amorphous SiO2/HfO2 interface with 3.6×10¹⁴ cations per cm² (50% Ca, 50% Sc) added as an oxide layer
functional: ML-r²SCAN
remark: a learned potential made the glass; this method failed a lab check; the HfO2 is largely crystalline
threshold shift: -0.524 V